orthorhombic Y2PdCuZn4 intermetallic in #38 / ML-DFT-r2SCAN / permittivity at 633 nm (ε2) 18.4